# Surrogate-model predictions for possibly hypothetical materials (not calculations)

Calculations on RaNiH4 (Cmcm) with ML-r²SCAN yield a resistivity at 300 K of 28.2 μΩ cm.
Calculations on La3PdSb5 (P-62m) with ML-r²SCAN yield a plasma frequency of 3.35 eV.
Calculations on P4/nmm ThOS(001) on R-3 In6WO12(0001) with ML-r2SCAN+rVV10 with HSE06 band edges yield a valence offset (film less substrate) of 1.82 eV.
Calculations on C24H30O18P6Y2 (P-1) with ML-r2SCAN+rVV10 yield a hole mass of 7.3 m_e.
With ML-r2SCAN with HSE06's shift, we obtain for 64.2TiO2–21.2Nb2O5–14.5ZrO2 glass (mol%) (remark: a learned potential made the glass; this method failed a lab check) a predicted Tauc gap of 4.09 eV.
Calculations on the (100) surface of YNb4Co2GeN3 (P21/m) with ML-r²SCAN yield a work function of 3.46 eV.
Calculations on Zr3Cu3Se3S2 (P-6m2) with ML-r²SCAN yield a predicted band gap of 0.00 eV.
With ML-r²SCAN, we obtain for La3PdN (P2/m) a resistivity at 300 K of 141 μΩ cm.
Calculations on the (310) facet of Ir4Al8B (C222_1) with ML-r²SCAN yield a work function of 4.47 eV.
With ML-r²SCAN, we obtain for Ba3HSi5B7O24 (P1) a hole mass of 11.7 m_e.
Calculations on Sr3N (P63/mcm) with ML-r²SCAN (remark: without LO-TO splitting) yield a highest zone-center phonon of 389 cm-1.
Calculations on B78Si18H4 glass (mass density 1.987 g cm⁻³) with ML-r2SCAN+rVV10 (remark: a learned potential made the glass) yield a Young's modulus of 165 GPa.
With ML-HSE06, on the structure from r2SCAN, we obtain for GdGa3(InO3)4 (R32) an electronic permittivity of 3.97.
With ML-r2SCAN+rVV10, we obtain for Ga2AcOCl7 (P-3m1) an electron effective mass of 0.51 m_e.
Calculations on α-Bi2Mo3O12 with ML-r²SCAN yield a static dielectric constant of 27.4.
Calculations on Sr8Cd8SeS15 (P1) with ML-r²SCAN yield a shear modulus of 23.3 GPa.